Estimates, from a fitted model

As for Ta3SnSe3.6S2.4, its ML-estimated Debye θ is 227 K.